Approximate values from a learned model for known or invented materials

ML-DFT (r2SCAN) gives Y4GeLaSb (Cmcm) a cohesive energy including spin-orbit coupling of 4.55 eV atom⁻¹.